Within ML-DFT (r2SCAN), Np2ScNb2Co3O16 (space group C2/m) is found to have a hole mass of 6 m_e. Within ML-DFT (r2SCAN), PrCeMn2Sb2O2 (space group P3) is found to have a hole mass of 8 m_e. K3EuBi2O6 (space group P-3m1) was studied in ML-DFT (r2SCAN), where its hole mass equals 6 m_e. Within ML-r2SCAN+rVV10, Hg3PuO2Cl6 (space group P1) is found to have a hole mass of 4 m_e. Within ML-DFT (r2SCAN), NaLiSn2N2 (space group P4/n) is found to have a hole mass of 1.0 m_e. Within ML-r2SCAN+rVV10, C12H10I3N2Sb (space group P2) is found to have a hole mass of 2.4 m_e. Within ML-r2SCAN+U+rVV10, PbMnIn2F6 (space group R3) is found to have a hole mass of 4 m_e. Within ML-DFT (r2SCAN), LiPuO2(AsO4) (space group P-1) is found to have a hole mass of 12 m_e. Hf(P2S6)2 (space group I4_1/a) was studied in ML-DFT (r2SCAN), where its hole mass equals 4 m_e. Bi2ZnF8 (space group C2/m) was studied in ML-DFT (r2SCAN), where its hole mass equals 2.0 m_e. Within ML-DFT (r2SCAN), NpO(SO4) (space group C2/c) is found to have a hole mass of 8 m_e. Within ML-r2SCAN+rVV10, Rb4HBrCl2 (space group Ibca) is found to have a hole mass of 11 m_e. Within ML-r2SCAN+U, CaBi4Fe5O15 (space group P1) is found to have a hole mass of 3.1 m_e. SrAl2S4 (space group Fddd) was studied in ML-DFT (r2SCAN), where its hole mass equals 1.4 m_e. Within ML-r2SCAN+rVV10, C7H8OTe2 (space group Pca2_1) is found to have a hole mass of 2.0 m_e. Within ML-r2SCAN+rVV10, Rb(HNO3)2(NO3) (space group C2) is found to have a hole mass of 23 m_e.